Surrogate-model predictions for materials that may not exist:

[ML-r²SCAN+D3] Si29Sb18Te44Se9 glass (remark: a learned potential made the glass): formation energy E_f = -0.02 eV atom⁻¹